Output of a DFT surrogate for real and hypothetical materials

ML-r2SCAN meta-GGA run on Ti2Ta2Pt (I4/mmm), one tantalum and one titanium atom with their lattice sites swapped, charge: 0 finished: site-exchange energy for two neighboring atoms = 0.14 eV
ML-r2SCAN+rVV10 run on NaF2 (Pnnm), F and Na on each other's sites, charge: 0 finished: site-exchange energy for two neighboring atoms = 2.64 eV
ML-r2SCAN meta-GGA run on MgSc3MnFeO8 (R3m), one magnesium and one manganese atom with their lattice sites swapped, charge: 0 finished: site-exchange energy for two neighboring atoms = -0.37 eV
ML-r2SCAN meta-GGA run on Sr3Ca12Tl2Ga2O21 (P-31m), one calcium and one strontium atom with their lattice sites swapped, charge: 0 finished: site-exchange energy for two neighboring atoms = -0.07 eV
ML-r2SCAN meta-GGA run on RuPdRh (P-62m), Rh and Ru on each other's sites, charge: 0 finished: site-exchange energy for two neighboring atoms = -0.24 eV
ML-r2SCAN meta-GGA run on CaBiPt (F-43m), Ca and Bi on each other's sites, charge: 0 finished: site-exchange energy for two neighboring atoms = 1.59 eV
ML-r2SCAN meta-GGA run on YRh2Si2 (I4/mmm), one rhodium and one silicon atom with their lattice sites swapped, charge: 0 finished: site-exchange energy for two neighboring atoms = 2.93 eV
ML-r2SCAN+rVV10 run on In7TmP8 (F-43m), one thulium and one indium atom with their lattice sites swapped, charge: 0 finished: site-exchange energy for two neighboring atoms = 1.83 eV
ML-r2SCAN meta-GGA run on V15Si9Ni4B5 (I4mm), one boron and one silicon atom with their lattice sites swapped, charge: 0 finished: site-exchange energy for two neighboring atoms = 1.71 eV
ML-r2SCAN+rVV10 run on Na2Ga3Sb3 (Pnma), one gallium and one sodium atom with their lattice sites swapped, charge: 0 finished: site-exchange energy for two neighboring atoms = 1.48 eV
ML-r2SCAN+rVV10 run on Y8SiTe3As3 (R-3m), one silicon and one tellurium atom with their lattice sites swapped, charge: 0 finished: site-exchange energy for two neighboring atoms = 0.34 eV
ML-r2SCAN+rVV10 run on CaCoGe (P4/nmm), one cobalt and one germanium atom with their lattice sites swapped, charge: 0 finished: site-exchange energy for two neighboring atoms = 2.65 eV
ML-r2SCAN meta-GGA run on YNi4In6 (I-42m), Y and Ni on each other's sites, charge: 0 finished: site-exchange energy for two neighboring atoms = 2.90 eV
ML-r2SCAN meta-GGA run on TiNb3S4 (Pm-3m), one niobium and one titanium atom with their lattice sites swapped, charge: 0 finished: site-exchange energy for two neighboring atoms = 0.06 eV
ML-r2SCAN meta-GGA run on Co2VO6 (P-31m), one vanadium and one cobalt atom with their lattice sites swapped, charge: 0 finished: site-exchange energy for two neighboring atoms = 0.91 eV
ML-r2SCAN meta-GGA run on ordered Ba1.5Sr0.5Ge (P-62m), one germanium and one strontium atom with their lattice sites swapped, charge: 0 finished: site-exchange energy for two neighboring atoms = 3.49 eV
ML-r2SCAN+rVV10 run on CaCdTe2 (R3m), Cd and Ca on each other's sites, charge: 0 finished: site-exchange energy for two neighboring atoms = 0.00 eV
ML-r2SCAN meta-GGA run on La2Al3Ge5 (Ibam), one germanium and one aluminum atom with their lattice sites swapped, charge: 0 finished: site-exchange energy for two neighboring atoms = 0.44 eV
ML-r2SCAN meta-GGA run on Ru5Al22 (Fdd2), one aluminum and one ruthenium atom with their lattice sites swapped, charge: 0 finished: site-exchange energy for two neighboring atoms = 1.83 eV
ML-r2SCAN+rVV10 run on RaIn4S7 (Pc), one sulfur and one radium atom with their lattice sites swapped, charge: 0 finished: site-exchange energy for two neighboring atoms = 3.46 eV
ML-r2SCAN meta-GGA run on Co4Rh4Si (I4/mmm), one rhodium and one silicon atom with their lattice sites swapped, charge: 0 finished: site-exchange energy for two neighboring atoms = 0.49 eV
ML-r2SCAN meta-GGA run on ordered Mg0.5Zn0.5Te (P-4m2), one magnesium and one zinc atom with their lattice sites swapped, charge: 0 finished: site-exchange energy for two neighboring atoms = -0.08 eV
ML-r2SCAN meta-GGA run on Hf3ZnGa3 (C2/m), Zn and Ga on each other's sites, charge: 0 finished: site-exchange energy for two neighboring atoms = 0.25 eV
ML-r2SCAN+rVV10 run on WSe2 (P63/mmc), one selenium and one tungsten atom with their lattice sites swapped, charge: 0 finished: site-exchange energy for two neighboring atoms = 8.62 eV